Y$_{2}$Ni$_{4}$NbGe$_{3}$ [#164] by ML-r²SCAN → R at λ = 550 nm 47.9 %
Mg2CuZn [P4/mmm] by ML-r²SCAN → ρλ 9.4 ×10⁻¹⁶ Ω m²
ZnRuIrIn [#47] by ML-r²SCAN → lowest of the three principal unscreened plasma energies 4.99 eV
rhombohedral MoB2-type MoB$_{2}$ (01$\bar{1}$2)/Rh (001) interface by ML-r2SCAN+rVV10 → equilibrium interfacial distance d$_{0}$ 1.62 Å